Estimates, from a fitted model

For each compound: ML-estimated direct energy gap [eV]; ML-estimated θ_D [K]; ML-estimated static relative permittivity; ML-estimated total thermal conductivity [W/m·K]
orthorhombic GeS0.29O0.71 (Pnma) 2.3 303 14.8 2.32
RbY2CuSe4 1.8 234 12.6 1.40
Ge0.74Sn0.26S 1.4 249 26.0 1.01
Na2SiHgTe4 1.2 138 17.0 0.50
Gd4Er6O15 5.8 387 14.8 3.82
YHf6N9 1.7 476 42.5 4.23
Mg4CdTe2Se3 2.8 208 7.8 2.19
K3Nd3Zr2Se10 1.7 198 18.4 1.00
BeGeP2 2.1 554 10.7 56
Ba3La2Ge3CO14 6.0 353 12.0 1.40
SiAl4Ge4 1.1 375 27.9 4.58
(ZrH3NH3)3Sb2I9 2.0 158 8.8 1.20
Ru3Al2Ge3 0.71 414 39.8 5.3
InAs0.01P0.99 1.6 302 12.6 37.0
Cs3CaBi2H2F13 6.5 192 10.6 0.493
Ge0.78Sn0.22S 1.4 251 26.5 0.99
Ba2SrInP3 1.2 242 18.6 1.01
Ba2PdO2 2.1 246 18.7 1.56
Si0.0768Ge0.882Ir0.0192Sn0.022 0.69 339 18.1 5.1
CsCdAsSe4 2.3 143 9.5 0.68
GeTeSe4 1.4 180 26.7 0.83
H22PbC16I4N2Cl2 2.6 177 4.92 1.81
Sc2YbO4 2.3 525 18.4 4.19
cubic Si0.026Ge0.966Sn0.0078Ga0.0002 (Fd-3m) 0.9 363 16.2 13.3
ReTe2Br12 1.8 115 7.3 0.60
Al0.08Ga0.92As 1.6 342 12.8 13.9
As2W5O19 3.5 329 19.2 2.56
S0.12GeSe0.88 1.2 227 21.9 1.33
TbNbS4 1.6 292 18.3 1.66
Cu0.56Ag0.44In5S8 1.7 251 12.8 2.51
tetragonal HgAs2 (P4_12_12) 0.8 172 21.5 1.18
Ta0.5Hf0.78N0.22O1.5 2.0 403 17.7 5.1